Within ML-r2SCAN with HSE06's shift, glassy Si$_{0.52}$Sr$_{0.33}$P$_{0.08}$K$_{0.07}$O$_{1.6}$ (remark: a learned potential made the glass; this method failed a lab check) is found to have a refractive index at 633 nm of 1.579. Within ML-r2SCAN with HSE06's shift, glassy SiCNH (atomic ratio Si:C:N:H = 34:28:29:9, 2.627 g/cc) (remark: a learned potential made the glass; this method failed a lab check) is found to have a refractive index at 633 nm of 2.334. glassy P$_{0.84}$Li$_{0.16}$O$_{x}$ was studied in ML-r2SCAN with HSE06's shift (remark: a learned potential made the glass; this method failed a lab check), where its refractive index at 633 nm equals 1.540. Within ML-r2SCAN with HSE06's shift, glassy niobium zirconium oxynitride (Nb$_{0.84}$Zr$_{0.16}$O$_{1.79}$N$_{0.42}$) (remark: a learned potential made the glass; this method failed a lab check) is found to have a refractive index at 633 nm of 2.397. Within ML-r2SCAN with HSE06's shift, glassy La$_{0.4}$Zr$_{0.23}$Hf$_{0.22}$Si$_{0.15}$O$_{1.8}$ (remark: a learned potential made the glass; this method failed a lab check) is found to have a refractive index at 633 nm of 2.009. Within ML-r2SCAN with HSE06's shift, glassy silicon aluminum oxynitride (Si$_{0.93}$Al$_{0.07}$O$_{0.281}$N$_{1.123}$) (remark: a learned potential made the glass; this method failed a lab check) is found to have a refractive index at 633 nm of 1.946. Within ML-r2SCAN with HSE06's shift, glassy Zr$_{0.64}$W$_{0.29}$Ta$_{0.07}$O$_{2.32}$ (remark: a learned potential made the glass; this method failed a lab check) is found to have a refractive index at 633 nm of 2.106. Within ML-r2SCAN with HSE06's shift, amorphous In75W12Zn13 oxide (remark: a learned potential made the glass; this method failed a lab check) is found to have a refractive index at 633 nm of 2.122. glassy Ti$_{0.46}$La$_{0.37}$Lu$_{0.17}$O$_{1.73}$ was studied in ML-r2SCAN with HSE06's shift (remark: a learned potential made the glass; this method failed a lab check), where its refractive index at 633 nm equals 2.149. amorphous Zr51Te32N17 oxide was studied in ML-r2SCAN with HSE06's shift (remark: a learned potential made the glass; this method failed a lab check), where its refractive index at 633 nm equals 2.080. Within ML-r2SCAN with HSE06's shift, amorphous Bi50Y18Si16Fe16 oxide (remark: a learned potential made the glass; this method failed a lab check) is found to have a refractive index at 633 nm of 2.149. amorphous Al90B10 oxynitride with 17% N was studied in ML-r2SCAN with HSE06's shift (remark: a learned potential made the glass; this method failed a lab check), where its refractive index at 633 nm equals 1.728. amorphous Al59W21P20 oxide was studied in ML-r2SCAN with HSE06's shift (remark: a learned potential made the glass; this method failed a lab check), where its refractive index at 633 nm equals 1.677. Within ML-r2SCAN with HSE06's shift, amorphous Hf80Y20 oxynitride with 32% N (remark: a learned potential made the glass; this method failed a lab check) is found to have a refractive index at 633 nm of 2.309. Within ML-r2SCAN with HSE06's shift, glassy germanium yttrium silicon oxynitride (Ge$_{0.44}$Y$_{0.31}$Si$_{0.25}$O$_{0.756}$N$_{0.726}$) (remark: a learned potential made the glass; this method failed a lab check) is found to have a refractive index at 633 nm of 2.052. glassy Si$_{0.55}$Ge$_{0.41}$Ca$_{0.04}$O$_{1.96}$ was studied in ML-r2SCAN with HSE06's shift (remark: a learned potential made the glass; this method failed a lab check), where its refractive index at 633 nm equals 1.541. Within ML-r2SCAN with HSE06's shift, amorphous In63Sn25Hf12 oxide (remark: a learned potential made the glass; this method failed a lab check) is found to have a refractive index at 633 nm of 2.093. glassy Si$_{0.69}$Ta$_{0.18}$Sr$_{0.13}$O$_{1.96}$ was studied in ML-r2SCAN with HSE06's shift (remark: a learned potential made the glass; this method failed a lab check), where its refractive index at 633 nm equals 1.620. glassy Zn$_{0.63}$Sn$_{0.24}$Al$_{0.09}$Ga$_{0.04}$O$_{1.3}$ was studied in ML-r2SCAN with HSE06's shift (remark: a learned potential made the glass; this method failed a lab check), where its refractive index at 633 nm equals 2.011. glassy Ge$_{0.92}$Ba$_{0.08}$O$_{x}$ was studied in ML-r2SCAN with HSE06's shift (remark: a learned potential made the glass; this method failed a lab check), where its refractive index at 633 nm equals 1.687. glassy aluminum silicon yttrium oxynitride (Al$_{0.82}$Si$_{0.15}$Y$_{0.03}$O$_{1.031}$N$_{0.362}$) was studied in ML-r2SCAN with HSE06's shift (remark: a learned potential made the glass; this method failed a lab check), where its refractive index at 633 nm equals 1.781. Within ML-r2SCAN with HSE06's shift, glassy hafnium strontium tantalum oxynitride (Hf$_{0.6}$Sr$_{0.37}$Ta$_{0.03}$O$_{1.525}$N$_{0.08}$) (remark: a learned potential made the glass; this method failed a lab check) is found to have a refractive index at 633 nm of 1.970. Within ML-r2SCAN with HSE06's shift, glassy SiBNH (atomic ratio Si:B:N:H = 21:38:18:23, 2.013 g/cc) (remark: a learned potential made the glass; this method failed a lab check) is found to have a refractive index at 633 nm of 2.76. glassy Nb$_{0.64}$N$_{0.36}$ (2.535 g/cc) was studied in ML-r2SCAN with HSE06's shift (remark: a learned potential made the glass; this method failed a lab check), where its refractive index at 633 nm equals 2.70.